Values estimated by a neural network for real and hypothetical materials (not simulated directly):

crystal & symmetry & method & static k value \\
\hline
Mg4P6N12S & I-43m & ML-DFT (r2SCAN) & 7 \\
Mn2Ge3Mo2O12 & #13 & ML-DFT (r2SCAN) & 13 \\
CaK3P2O6F2 & #146 & ML-DFT (r2SCAN) & 7 \\
B2S3 & #62 & ML-r2SCAN+rVV10 & 7 \\
monoclinic Al2SrO4 & - & ML-DFT (r2SCAN) & 9 \\
Ti4La3YO12 & #6 & ML-PBEsol+U & 25 \\
Ni2La2O5 & #15 & ML-PBEsol+U & 23 \\
Na2CeMnSi3Se10 & P-1 & ML-DFT (r2SCAN) & 13 \\
BaMnO4B & #62 & ML-r2SCAN+U and HSE06 & 12 \\
Zn2AsO9P2F & #4 & ML-DFT (r2SCAN) & 7 \\
Tl4Ga3SiRh3O13 & #1 & ML-DFT (r2SCAN) & 16 \\
NbScDy2O7 & #74 & ML-r2SCAN and HSE06 & 49 \\
SrFe3O13Sb3 & #11 & ML-r2SCAN+U and HSE06 & 13 \\
Re2O7 & #148 & ML-r2SCAN+U and HSE06 & 5.4 \\
Cd5Zn2Mg4Se9S2 & #82 & ML-r2SCAN and r2SCAN+rVV10 & 8 \\
CaKP & #129 & ML-r2SCAN and HSE06 & 11 \\
SiTe3 & P-421m & ML-r2SCANh & 12 \\
LiCuIn7O14H5 & R3m & ML-DFT (r2SCAN) & 14 \\
MgCo2As2O8F2 & #1 & ML-r2SCAN+U and HSE06 & 11 \\
Ga2NiO4 & #149 & ML-r2SCAN+U and HSE06 & 10 \\
SnCdCaSrF8 & #5 & ML-DFT (r2SCAN) & 18 \\
Bi2YO4Br & #123 & ML-DFT (r2SCAN) & 24 \\
Pb3Cd7Zn14Mg8S32 & #12 & ML-r2SCAN and r2SCAN+rVV10 & 14 \\
Nb3CuO8 & #14 & ML-r2SCANh & 34 \\
Cr2CaF12 & #2 & ML-r2SCAN+U and HSE06 & 5.7 \\
Ca2BN2H & #62 & ML-DFT (r2SCAN) & 11 \\
InLuBa2O6 & #225 & ML-DFT (r2SCAN) & 24 \\
Zr2Ba3O8 & #12 & ML-r2SCAN+U and HSE06 & 18 \\
ordered Sc0.5Al0.5N & #55 & ML-DFT (r2SCAN) & 16 \\
Sr2PbCl6 & #162 & ML-DFT (r2SCAN) & 10 \\
RbCsGeSb2 & #9 & ML-r2SCAN and r2SCAN+rVV10 & 10 \\
ordered Ba0.5Ca0.5InRuO4 & #2 & ML-PBEsol+U & 22 \\